Rough figures, taken from calculations and perturbed at random

When a Ca_Hf substitution paired with Si replacing a Hf atom in monoclinic HfO2 is calculated with approximate HSE06 (remark: some electrons of Ca_Hf–Si_Hf(-3) may be the host's own; some electrons of Ca_Hf–Si_Hf(-4) may be the host's own; Ca_Hf–Si_Hf(-4) may not be converged), the E(-3/-4) − E_VBM is 5.29 eV.
When N on Si's site next to Se on Si's site in diamond cubic Si [Fd-3m] is calculated with approximate HSE06, the ε(+1/0) referenced to the valence band edge is 1.18 eV.
When Fe on Ga's site next to interstitial Li in hexagonal GaN is calculated with approximate HSE06, the +1/0 level relative to the VBM is 1.51 eV.
We ran approximate HSE06 on C on N's site next to C on N's site in BN [F-43m] and found that its -1/-2 charge-state transition energy above the VBM is 2.33 eV.
When the nearest-neighbour configuration of substitutional Ge on the Ga site and a single Ge atom replacing Ga in beta-Ga2O3 [C2/m] is calculated with approximate HSE06 (remark: at or just beyond a band edge in HSE06), the transition level above valence band (+2/0) is 4.27 eV.
When the Ti_Si-V_N complex in beta-Si3N4 [P63/m] is calculated with approximate HSE06, the +1/0 thermodynamic level (from VBM) is 2.01 eV.
When an Al atom occupying a Hf site paired with a Si_Hf substitution in HfZrO4 [Pc] (an ordered alloy) is calculated with approximate HSE06, the ε(0/-1) − E_V is 1.37 eV.
We ran approximate HSE06 on C substituting for O paired with the Y-on-Al substitution at nearest-neighbour distance in α-Al2O3 (remark: C_O–Y_Al(-2) has rearranged away from the named sites) and found that its -1/-2 charge-state transition energy above the VBM is 4.7 eV.
We ran approximate HSE06 on the F-on-O substitution with one O atom in an interstitial position as its nearest neighbour in bixbyite Y2O3 (remark: the host may rearrange around F_O–O_i(+2); the host may rearrange around F_O–O_i(+1)) and found that its +2/+1 level, VBM-referenced is 0.22 eV.
We ran approximate HSE06 on a V_O vacancy next to a H_i interstitial in bixbyite In2O3 [Ia-3] (remark: the atom fills the vacancy) and found that its E(+3/+1) − E_VBM is 1.95 eV.
When the O_N-Ti_Al complex in wurtzite AlN is calculated with approximate HSE06, the transition level above valence band (+1/0) is 3.84 eV.